Predictions of a model fitted to DFT for possibly hypothetical materials (not calculations):

When Na4BiSbSe5S (space group P-1) is calculated with ML-r2SCAN+rVV10, the me* is 0.7 m_0.
When monoclinic ZrTeS4 (space group C2/m) is calculated with ML-r2SCAN+rVV10, the me* is 0.4 m_0.
We ran ML-r2SCAN, over all directions on V2O5 (space group P-62m) and found that its me* is 1.8 m_0.
When Mn3(PO4)2 (space group Pbcn) is calculated with ML-r2SCAN+U, the me* is 0.5 m_0.
We ran ML-r2SCAN+U on NiV2F12 (space group P21) and found that its me* is 24 m_0.
We ran ML-r2SCAN on hexagonal La7Ti2Zn2BS17 (space group P6_3) and found that its me* is 4 m_0.
We ran ML-r2SCAN on triclinic Cs4MgU3Be3N10 (space group P-1) and found that its me* is 6 m_0.
We ran ML-r2SCAN on triclinic Ga9As8N (space group P1) and found that its me* is 0.07 m_0.
When monoclinic InOsH2I8 (space group C2/m) is calculated with ML-r2SCAN+rVV10, the me* is 2.1 m_0.
When rhombohedral Bi6Te2Se6S (space group R3m) is calculated with ML-r2SCAN+rVV10, the me* is 0.21 m_0.
When Ba3PtRu2O9 (space group C2/c) is calculated with ML-r2SCAN, the me* is 11 m_0.
When rhombohedral Rb2LiBiF6 (space group R3) is calculated with ML-r2SCAN, the me* is 2.1 m_0.
We ran ML-r2SCAN on tetragonal MgGa2GeN4 (space group I-42m) and found that its me* is 0.22 m_0.
We ran ML-r2SCAN+rVV10 on triclinic As6O5F8 (space group P1) and found that its me* is 2.3 m_0.
When Al4GePbSe8 (space group Imma) is calculated with ML-r2SCAN+rVV10, the me* is 0.4 m_0.
When triclinic C13H15TiS5 (space group P-1) is calculated with ML-r2SCAN+rVV10, the me* is 12 m_0.
When monoclinic CaCd2Cl6 (space group C2/m) is calculated with ML-r2SCAN+rVV10, the me* is 0.5 m_0.
We ran ML-r2SCAN+rVV10 on monoclinic C3H8SbLiO6S (space group P2_1/c) and found that its me* is 3 m_0.
When orthorhombic PuVIn3O9 (space group Pbca) is calculated with ML-r2SCAN, the me* is 12 m_0.
When triclinic NaAcGdAgO6 (space group P-1) is calculated with ML-r2SCAN, the me* is 2.3 m_0.
We ran ML-r2SCAN+U on CrSb3O9 (space group P3221) and found that its me* is 0.4 m_0.
We ran ML-r2SCAN+U on triclinic Ba2YMoO6 (space group P-1) and found that its me* is 0.9 m_0.
We ran ML-r2SCAN on Sr7CaAg8N8 (space group Pmn21) and found that its me* is 0.5 m_0.
We ran ML-r2SCAN+U on spinel CoGa2O4 and found that its me* is 0.3 m_0.
When monoclinic CeCuOTe (space group P2_1/m) is calculated with ML-r2SCAN, the me* is 2.0 m_0.
We ran ML-r2SCAN on monoclinic Li3OsH7 (space group Cm) and found that its me* is 0.9 m_0.
We ran ML-r2SCAN+U on orthorhombic BaNa2FeO3 (space group Pnma) and found that its me* is 0.8 m_0.
We ran ML-r2SCAN+U on tetragonal Rb2WOF5 (space group I4mm) and found that its me* is 10 m_0.
We ran ML-r2SCAN on monoclinic Na6Si2O7 (space group C2/m) and found that its me* is 0.5 m_0.
When TaW2ReS8 (space group Cm) is calculated with ML-r2SCAN, the me* is 1.1 m_0.
When orthorhombic Cs3SbO5 (space group Cmcm) is calculated with ML-r2SCAN, the me* is 0.9 m_0.
We ran ML-r2SCAN on monoclinic LiCu(SeO4)(OH) (space group P2_1/m) and found that its me* is 12 m_0.